Estimated by a model fitted to DFT

ML-estimated r2SCAN+rVV10 predicts that cubic CdO(100) with a cubic Li(100) overlayer (remark: this method failed a lab check: work of separation) has an ideal work of separation (W_sep) of 1.8 J/m².